Neural-network predictions (not first-principles results):

| compound | method | remark | V_th shift [V] |
|---|---|---|---|
| (P,Pa)O_x-inserted amorphous SiO2/HfO2 (inserted cations: 75% P, 25% Pa) | ML-DFT (r2SCAN) | a learned potential made the glass; this method failed a lab check; the HfO2 is largely crystalline | -0.555 |
| amorphous SiO2/HfO2 with an oxide layer of 75% Cs and 25% Tm | ML-DFT (r2SCAN) | a learned potential made the glass; this method failed a lab check; the HfO2 is largely crystalline | -1.746 |
| amorphous SiO2/HfO2 with an oxide layer of 50% W and 50% Ti, at 10.9×10¹⁴ cations/cm² | ML-DFT (r2SCAN) | a learned potential made the glass; this method failed a lab check; the HfO2 is largely crystalline | -0.177 |
| (Al,Rb)O_x-inserted amorphous SiO2/HfO2 (inserted cations: 75% Al, 25% Rb) | ML-DFT (r2SCAN) | a learned potential made the glass; this method failed a lab check; the HfO2 is largely crystalline | -0.569 |
| (Pa,Sr)O_x-inserted amorphous SiO2/HfO2 (inserted cations: 75% Pa, 25% Sr) | ML-DFT (r2SCAN) | a learned potential made the glass; this method failed a lab check; the HfO2 is largely crystalline | -0.366 |
| amorphous SiO2/HfO2 with an oxide layer of 75% Ba and 25% Th | ML-DFT (r2SCAN) | a learned potential made the glass; this method failed a lab check; the HfO2 is largely crystalline | -1.148 |
| (Cs,Ga)O_x-inserted amorphous SiO2/HfO2 (inserted cations: 50% Cs, 50% Ga) | ML-DFT (r2SCAN) | a learned potential made the glass; this method failed a lab check; the HfO2 is largely crystalline | -1.073 |
| (Ge,Pm)O_x-inserted amorphous SiO2/HfO2 (inserted cations: 50% Ge, 50% Pm) | ML-DFT (r2SCAN) | a learned potential made the glass; this method failed a lab check; the HfO2 is largely crystalline | -0.292 |
| (P,Ga)O_x-inserted amorphous SiO2/HfO2 (inserted cations: 75% P, 25% Ga) | ML-DFT (r2SCAN) | a learned potential made the glass; this method failed a lab check; the HfO2 is largely crystalline | -0.298 |
| amorphous SiO2/HfO2 with an oxide layer of 50% Ba and 50% Ge | ML-DFT (r2SCAN) | a learned potential made the glass; this method failed a lab check; the HfO2 is largely crystalline | -0.804 |
| amorphous SiO2/HfO2 with an oxide layer of 50% Sr and 50% Tc | ML-DFT (r2SCAN) | a learned potential made the glass; this method failed a lab check; the HfO2 is largely crystalline | -0.732 |
| amorphous SiO2/HfO2 with an oxide layer of 50% B and 50% Eu | ML-DFT (r2SCAN) | a learned potential made the glass; this method failed a lab check; the HfO2 is largely crystalline | -0.340 |
| (Lu,Pm)O_x-inserted amorphous SiO2/HfO2 (inserted cations: 75% Lu, 25% Pm) | ML-DFT (r2SCAN) | a learned potential made the glass; this method failed a lab check; the HfO2 is largely crystalline | -0.315 |
| amorphous SiO2/HfO2 with an oxide layer of 75% Ra and 25% Gd | ML-DFT (r2SCAN) | a learned potential made the glass; this method failed a lab check; the HfO2 is largely crystalline | -0.967 |
| (In,Nb)O_x-inserted amorphous SiO2/HfO2 (inserted cations: 75% In, 25% Nb) | ML-DFT (r2SCAN) | a learned potential made the glass; this method failed a lab check; the HfO2 is largely crystalline | -0.121 |
| amorphous SiO2/HfO2 with an oxide layer of 75% Sc and 25% Y | ML-DFT (r2SCAN) | a learned potential made the glass; this method failed a lab check; the HfO2 is largely crystalline | -0.188 |